compound  symmetry  system  method  remark  result
K$_2$NaGa$_3$Se$_6$  Fmm2  (010) surface plane  ML-r2SCAN+rVV10  -  specific surface energy 0.38 J/m^2
PtSiSb2  P21/c  Si and Pt on each other's sites, charge: 0  ML-r2SCAN  -  formation energy of a close antisite pair 2.24 eV
amorphous SiO$_2$/HfO$_2$ stack with an oxide layer whose cations are 75% silver and 25% magnesium  -  -  ML-r2SCAN  a learned potential made the glass; this method failed a lab check; the HfO2 is largely crystalline  V$_{th}$ shift -0.859 V
HfAl$_2$SiBi$_2$Se$_{10}$  P3m1  -  ML-r2SCAN+rVV10  -  predicted E$_g$ 0.72 eV
La$_2$O$_3$  P$\bar{3}$m1  Sr substitutional on La (SrLa)  ML-HSE06  further charges may be stable  (+1/0) level relative to the valence band maximum 0.46 eV
CsYSe2  R-3m  (01-12) surface  ML-r2SCAN  -  valence band maximum below the vacuum level 4.52 eV
W2B on InP(001)  -  -  ML-r2SCAN with HSE06 band edges  this method failed a lab check  n-type Schottky barrier height 0.36 eV
CaZn$_3$S$_4$  P$\bar{4}$3m  (110) surface plane  ML-r2SCAN+rVV10  -  specific surface energy 0.57 J/m^2
In$_3$Al$_3$SiS$_8$  P222  neutral S vacancy (VS), S-rich regime  ML-r2SCAN  -  energy of formation 2.61 eV
Al$_2$O$_3$  R$\bar{3}$c  (0001) surface plane  an ML model of the study of adsorption in HSE06+D4 (starting from r2SCAN's structures)  -  H adsorption energy (HSE06+D4) 1.34 eV
ordered PbHf$_{0.125}$Zr$_{0.5}$Ti$_{0.375}$O$_3$  I4mm  (100) surface plane  ML-r2SCAN  -  specific surface energy 0.91 J/m^2
Ca$_3$ZnTe$_4$  P$\bar{4}$3m  Ca vacancy migration, ion charge: 2, path: the easiest  ML-r2SCAN+rVV10 on a learned potential's paths  -  migration energy barrier 0.48 eV
MnPdAl2  I4/mmm  -  ML-r2SCAN  -  ΔH$_f$ -0.55 eV/atom
Sc$_3$WN$_5$  P1  -  ML-r2SCAN  without LO-TO splitting  ω$_{max}$(Γ) 868 1/cm
Ti2MnV2O8(OH)  P21/m  (30-1) surface, from the bulk band edges  ML-r2SCAN+U  -  valence band maximum below the vacuum level 5.11 eV
K$_2$BaCl$_4$  Cmce  -  ML-r2SCAN  -  high-frequency dielectric constant ε$_∞$ (r2SCAN) 2.44